A fitted model's guesses for materials that may not exist (not first-principles results):

amorphous Sb25Al7Te32Se36 was studied in ML-DFT-r2SCAN (remark: a learned potential made the glass), where its static dielectric constant ε_0 equals 30.7.

Within ML-DFT-r2SCAN, amorphous Y57Sr32La11 oxide (remark: a learned potential made the glass) is found to have a static dielectric constant ε_0 of 17.1.

Within ML-DFT-r2SCAN, amorphous Y66Ni16Nb11Sr7 oxide (remark: a learned potential made the glass) is found to have a static dielectric constant ε_0 of 18.8.

Within ML-DFT-r2SCAN, amorphous Mg0.91Si0.09O0.39N0.46 (remark: a learned potential made the glass) is found to have a static dielectric constant ε_0 of 11.2.

Within ML-DFT-r2SCAN, amorphous C37H38Si25 (mass density 2.543 g cm⁻³) (remark: a learned potential made the glass) is found to have a static dielectric constant ε_0 of 8.0.

Within ML-DFT-r2SCAN, amorphous Se31Ge26Te26Sb17 (remark: a learned potential made the glass) is found to have a static dielectric constant ε_0 of 25.8.

Within ML-DFT-r2SCAN, amorphous Si58Zn23Mg14In5 oxide (remark: a learned potential made the glass) is found to have a static dielectric constant ε_0 of 6.77.

amorphous Al0.94Hf0.06O0.61N0.61 was studied in ML-DFT-r2SCAN (remark: a learned potential made the glass), where its static dielectric constant ε_0 equals 10.3.

Within ML-DFT-r2SCAN, amorphous HfO2–La2O3 (75.8 mol% HfO2, 24.2 mol% La2O3) (remark: a learned potential made the glass) is found to have a static dielectric constant ε_0 of 21.6.

Within ML-DFT-r2SCAN, amorphous P2O5-La2O3 (molar ratio 88:12) (remark: a learned potential made the glass) is found to have a static dielectric constant ε_0 of 6.26.

amorphous GeO2-ZrO2-HfO2 (molar ratio 44:43:13) was studied in ML-DFT-r2SCAN (remark: a learned potential made the glass), where its static dielectric constant ε_0 equals 14.4.

amorphous La8Sb16Ag44S32 was studied in ML-DFT-r2SCAN (remark: a learned potential made the glass), where its static dielectric constant ε_0 equals 22.4.

Within ML-DFT-r2SCAN, amorphous Ge90Si10 oxide (remark: a learned potential made the glass) is found to have a static dielectric constant ε_0 of 5.39.

Within ML-DFT-r2SCAN, amorphous Ta2O5–TeO2–ZrO2 (47.1 mol% Ta2O5, 44.1 mol% TeO2, 8.8 mol% ZrO2) (remark: a learned potential made the glass) is found to have a static dielectric constant ε_0 of 20.0.

amorphous Te33Si25Se22Ge20 was studied in ML-DFT-r2SCAN (remark: a learned potential made the glass), where its static dielectric constant ε_0 equals 12.7.

Within ML-DFT-r2SCAN, amorphous In2O3–Ga2O3–SiO2 (68.2 mol% In2O3, 18.7 mol% Ga2O3, 13.1 mol% SiO2) (remark: a learned potential made the glass) is found to have a static dielectric constant ε_0 of 14.5.

amorphous Si88Al12 oxynitride with 73% N was studied in ML-DFT-r2SCAN (remark: a learned potential made the glass), where its static dielectric constant ε_0 equals 7.8.

amorphous SiO2–MgO–Al2O3 (66 mol% SiO2, 30.9 mol% MgO, 3.1 mol% Al2O3) was studied in ML-DFT-r2SCAN (remark: a learned potential made the glass), where its static dielectric constant ε_0 equals 5.77.

Within ML-DFT-r2SCAN, amorphous Y65Zr16Fe15Hf4 oxide (remark: a learned potential made the glass) is found to have a static dielectric constant ε_0 of 19.6.

amorphous ZrO2-TiO2-HfO2 (molar ratio 75:15:10) was studied in ML-DFT-r2SCAN (remark: a learned potential made the glass), where its static dielectric constant ε_0 equals 24.1.

amorphous HfO2-SiO2 (molar ratio 68:32) was studied in ML-DFT-r2SCAN (remark: a learned potential made the glass), where its static dielectric constant ε_0 equals 12.6.

amorphous Se46Ge43Si11 was studied in ML-DFT-r2SCAN (remark: a learned potential made the glass), where its static dielectric constant ε_0 equals 16.6.

amorphous TeO2–SiO2–Ta2O5–Al2O3 (50.9 mol% TeO2, 30.8 mol% SiO2, 13 mol% Ta2O5, 5.3 mol% Al2O3) was studied in ML-DFT-r2SCAN (remark: a learned potential made the glass), where its static dielectric constant ε_0 equals 12.6.

Within ML-DFT-r2SCAN, amorphous Hf87Ba13 oxide (remark: a learned potential made the glass) is found to have a static dielectric constant ε_0 of 17.7.